## Sr4Sb2O9 [P321], (0001) surface
ML-r²SCAN results
E_surf: 0.86 J m-2

## SnAu3 [I4/mmm], (112) surface
ML-r²SCAN results
E_surf: 0.54 J m-2

## Sc3Nb2Si2MoRu2 [C2/m], (001) surface
ML-DFT-LDA results
E_surf: 2.11 J m-2

## Te2 Ti1 Zr1 [P6̄m2], (213̄1) facet
ML-r²SCAN results
E_surf: 0.99 J m-2

## Ca15 Co1 S32 [P1], (101̄) facet
ML-r²SCAN results
E_surf: 0.43 J m-2

## Cr1 Ge1 O4 [I4₁/a], (121) facet
ML-r²SCAN results
E_surf: 0.92 J m-2

## Al12 Co4 Y3 [P6₃/mmc], (202̄1) facet
ML-r²SCAN results
E_surf: 1.73 J m-2

## Co17 Zr2 [P6₃/mmc], (112̄1) facet
ML-r²SCAN results
E_surf: 2.46 J m-2

## Ag1 Ge2 P1 [R3̄m], (213̄4) facet
ML-r²SCAN results
E_surf: 0.62 J m-2

## Mg3Ga3Au2B [P-62m], (11-21) surface
ML-r²SCAN results
E_surf: 0.88 J m-2

## Br4 Na2 Zn1 [I4̄], (001) facet
ML-r²SCAN results
E_surf: 0.15 J m-2

## Ag1 Ge8 Li6 Mg8 Pt8 [P2/c], (010) facet
ML-r²SCAN results
E_surf: 1.02 J m-2